Estimates, from a fitted model

Columns: ML-estimated lattice constant c [Å]; ML-estimated bulk modulus [GPa]
H2O7Pb2Si2 (#147) | 6.52 45.5
PrTlRh (#189) | 3.809 84
V6Tl4Mo3O24 (#167) | 10.47 38.3
Sr2Eu2CoMo2O12 (R-3m) | 17.90 121
TaGaMo (P63/mmc) | 7.63 213
Ga2Te2S (#166) | 17.32 37.3
TmRu2P2 (#139) | 9.71 158
V2SnH2O6 (#164) | 8.57 113
NiBF5 (P4/n) | 7.44 35.7
ZrNF (#166) | 16.50 157
SmAl3Ga4O12 (#155) | 11.00 204
Mn2.88Co0.12TeO6 (#148) | 11.49 132
Ca2LiFeN2 (#136) | 7.73 78
BaSrLi2N2O8 (P-3) | 8.83 49.5
Zr6AlSn2 (#189) | 3.821 105
Sr3BiScO6 (#167) | 12.42 101